Q: What does ML-r²SCAN+rVV10 give for GeO₂-ZnO glass (46 mol% ZnO, balance GeO₂) (remark: a learned potential made the glass)?
A: The energy of formation ΔEf is -1.68 eV/atom.

Task: estimate the ML-r²SCAN with HSE06 band edges result for the N_Mg defect in orthorhombic MgTiN₂ (Pna2₁) (remark: further charges may be stable).
Answer: donor level (0/+) above Ev 1.51 eV